Output of a DFT surrogate for materials that may not exist:

monolayer HfS2 on CuZn(110)
functional: ML-r2SCAN+rVV10 with HSE06 band edges
remark: this method failed a lab check
n-type SBH: 0.28 eV

trigonal CdZn₄Te₅ [No. 156]
functional: ML-hybrid DFT (HSE06)
predicted energy gap: 1.84 eV

Cs3KTe2O8 [P-3m1], K vacancy
functional: ML-r2SCAN with HSE06 band edges
remark: further charges may be stable
acceptor ionization energy (0/−): 1.65 eV

tetragonal Ag₂CoBr₄ [No. 121]
functional: ML-r2SCAN+U+rVV10
remark: without LO-TO splitting
highest-frequency Γ mode without LO–TO splitting: 215 cm-1

monoclinic KNaMg₂Si₄O₁₀F₂ [No. 5]
functional: ML-hybrid DFT (HSE06)
ε_inf: 2.33

amorphous Si₀.₇₇Ti₀.₁₄B₀.₀₉O₁.₅₇₁N₀.₂₅₆
functional: ML-DFT (r2SCAN)
remark: a learned potential made the glass
dielectric constant κ (static): 5.38

CsCa2AgPdCl8 [Pmm2]
functional: ML-r2SCAN+rVV10
predicted energy gap: 1.11 eV

trigonal HfZrSe₄ [No. 165], (011̄1) surface
functional: ML-DFT (r2SCAN)
ionization energy: 5.81 eV

amorphous In50Sn28Ag22 oxide
functional: ML-DFT (r2SCAN)
remark: a learned potential made the glass
dielectric constant κ (static): 16.3

Zr6PdO [P-1], (010) surface
functional: ML-DFT (r2SCAN)
electron work function: 3.45 eV

InAg on amorphous Al2O3
functional: ML-DFT (r2SCAN)
remark: a learned potential made the glass
work of separation W_sep without relaxation: 0.42 J/m²

orthorhombic Y₃TeAu₃SeO₆ [No. 58]
functional: ML-r2SCAN+rVV10
bulk modulus: 98 GPa

amorphous Zr36Mg32Ti32 oxide
functional: ML-DFT (r2SCAN)
remark: a learned potential made the glass
dielectric constant κ (static): 21.1

tetragonal PbCu₂MnS₄ [No. 121]
functional: ML-DFT (r2SCAN)
remark: without LO-TO splitting
highest-frequency Γ mode without LO–TO splitting: 319 cm-1

sodium (110)–Al-terminated lithium aluminate (101) (γ-LiAlO2 type) interface
functional: ML-r2SCAN+rVV10
remark: this method failed a lab check
ideal work of separation: 1.14 J/m²

CuHgZnTe3 [Cm]
functional: ML-r2SCAN+rVV10
formation energy: -0.22 eV per atom

trigonal Y₄Zn₉InP₁₁ [No. 144], (0001) surface, from the bulk band edges
functional: ML-hybrid DFT (HSE06)
ionization energy: 4.93 eV

orthorhombic lithium metaantimonate (LiSbO₃) [No. 52]
functional: ML-hybrid DFT (HSE06)
static relative permittivity: 12.2

orthorhombic Y(CN₂)F [No. 63]
functional: ML-DFT (r2SCAN)
static relative permittivity: 11.5

junction between Ga₀.₃₁₂₅In₀.₆₈₇₅As and In₀.₁₂₅Ga₀.₈₇₅As₀.₃₁₂₅Sb₀.₆₈₇₅, (001) orientation, at the in-plane lattice constant of InP
functional: ML-HSE06 + spin-orbit coupling
remark: this method failed a lab check
conduction band offset E_c(In₀.₁₂₅Ga₀.₈₇₅As₀.₃₁₂₅Sb₀.₆₈₇₅) − E_c(In₀.₆₈₇₅Ga₀.₃₁₂₅As): 0.62 eV

cubic Cs₃AsTe₃ [No. 198], silver incorporated on the arsenic sublattice, in the growth that favours it most
functional: ML-r2SCAN with HSE06 band edges
remark: further charges may be stable
formation energy ΔE_f with the Fermi level at the center of the bandgap: 0.74 eV

HfV7 [C2/m], (22-1) surface
functional: ML-DFT (r2SCAN)
E_surf: 2.28 J/m²

hexagonal Y₁₀Te₃As₃ [No. 189]
functional: ML-r2SCAN+rVV10
G-modulus: 42.0 GPa

Ir in the Ru matrix (T = 700 K)
functional: ML-DFT (r2SCAN)
grain boundary segregation free energy: -0.16 eV